## tetragonal ScTiNi (space group P4/nmm, No. 129)
ML-r2SCAN results
estimated band gap: 0.00 eV

## La(111) on V-ended VB2(0001) (aluminium diboride structure)
ML-r2SCAN+rVV10 results
remark: this method failed a lab check
work of separation: 3.13 J/m²

## La4CrBiTe2 (space group P2/m)
ML-r2SCAN+rVV10 results
shear modulus: 26.1 GPa

## rhombohedral SrY2Zn9 (space group R-3m, No. 166)
ML-r2SCAN results
energy of formation: -0.32 eV/atom

## junction between In0.1875Al0.125Ga0.6875As0.75P0.25 and In0.125Ga0.875As0.625P0.375, pseudomorphic on GaAs(001)
ML-HSE06+SOC results
remark: this method failed a lab check
hole barrier from the first layer into the second: 0.00 eV

## ZnAlBO4 (space group Pnma)
ML-r2SCAN results
estimated band gap: 4.88 eV

## YPt3(110) deposited on Ba3As2O8(01-12)
ML-r2SCAN+rVV10 with HSE06 band edges results
remark: this method failed a lab check
electron barrier: 2.04 eV

## tetragonal Y5Cu2Bi (space group I4/mcm, No. 140), neutral bismuth monovacancy (V_{Bi}), in the bismuth-rich limit
ML-r2SCAN results
defect formation energy: 3.76 eV

## nickel monoaluminide (110)/KNdS2(10-14) interface
ML-r2SCAN+rVV10 results
remark: this method failed a lab check
work of separation: 0.82 J/m²

## aluminum nitride (10-10)/potassium zinc fluoride (110) interface
ML-r2SCAN+rVV10 results
remark: this method failed a lab check
work of separation: 1.88 J/m²

## Bi (space group C2/m), dilute Ga solute
ML-r2SCAN+rVV10 results
heat of solution from its element: 0.42 eV

## monoclinic BaCuFeO3 (space group Pc, No. 7), neutral oxygen monovacancy (V_{O}), in the oxygen-rich limit
ML-r2SCAN+U results
defect formation energy: 3.80 eV

## triclinic Pd4Ni3(02-1) surface (space group P-1, No. 2)
ML-r2SCAN results
work function: 4.83 eV

## hexagonal Sc2MgSn3 (space group P6_3/mmc, No. 194)
ML-r2SCAN results
remark: without LO-TO splitting
top optical phonon: 263 cm-1

## monoclinic Li4TlPb2BiO6 (space group P2_1, No. 4), temperature: 300
ML-r2SCAN results
mean lattice thermal conductivity with one isotope of each element at 300 K by the Boltzmann equation in r2SCAN: 1.19 W/(m K)

## hexagonal TcRh(20-21) surface (space group P-6m2, No. 187)
ML-r2SCAN results
surface energy: 2.91 J/m2